Estimated by a model fitted to DFT

{"compound": "Im-3m Mo(110) on R-3m B6As(10-11)", "method": "ML-predicted r2SCAN+rVV10", "remark": "this method failed a lab check: work of separation", "interfacial work of separation [J m-2]": 4.22}
{"compound": "VRh3 (111) grown on Li2O (111)", "method": "ML-predicted r2SCAN+rVV10", "remark": "this method failed a lab check: work of separation", "interfacial work of separation [J m-2]": 0.86}
{"compound": "ZrB12 (111) grown on TiO2 (101) [P4_2/mnm]", "method": "ML-predicted r2SCAN+rVV10", "remark": "this method failed a lab check: work of separation", "interfacial work of separation [J m-2]": 2.49}
{"compound": "Ce (111) in contact with HfSi (111) (FeB type)", "method": "ML-predicted r2SCAN+rVV10", "remark": "this method has passed no lab check, and failed one on pairs that react", "interfacial work of separation [J m-2]": 2.75}
{"compound": "FeB (210) grown on SrTl (100)", "method": "ML-predicted r2SCAN+rVV10", "interfacial work of separation [J m-2]": 2.2}
{"compound": "Ti (0001) in contact with TaSi2 (11−21) (C40 type)", "method": "ML-predicted r2SCAN+rVV10", "remark": "this method has passed no lab check, and failed one on pairs that react", "interfacial work of separation [J m-2]": 4.58}
{"compound": "MoC (10-10) grown on V2Se9 (110)", "method": "ML-predicted r2SCAN+rVV10", "remark": "this method failed a lab check: work of separation", "interfacial work of separation [J m-2]": 1.34}
{"compound": "CdTe (110) grown on TmNiSb (110)", "method": "ML-predicted r2SCAN+rVV10", "interfacial work of separation [J m-2]": 1.57}
{"compound": "CuCl (100) grown on Cu2ZnSnS4 (100)", "method": "ML-predicted r2SCAN+rVV10", "interfacial work of separation [J m-2]": 1.44}
{"compound": "P21/c Pt5Se4(001) on Fdd2 Au2O3(110)", "method": "ML-predicted r2SCAN+rVV10", "remark": "this method failed a lab check: work of separation", "interfacial work of separation [J m-2]": 1.39}
{"compound": "F-43m ZnTe(110) on Pnnm CaCl2(110)", "method": "ML-predicted r2SCAN+rVV10", "interfacial work of separation [J m-2]": 0.27}
{"compound": "Cd(0001) on LaGaO3(100) (orthorhombic perovskite structure)", "method": "ML-predicted r2SCAN+rVV10", "remark": "this method failed a lab check: a work of adhesion's change between two substrates", "interfacial work of separation [J m-2]": 0.66}